Rh₁₅PdMn₃Y₂ [Pm, No. 6]
functional: ML-r²SCAN
states at the Fermi level: 1.01 per eV per atom